# Machine-learning estimates for materials that may not exist (not simulated directly)

With ML-r2SCAN, we obtain for the O3 Sn1 Ti1(10-14) surface (R-3, no. 148) a specific surface energy of 0.5 J/m^2.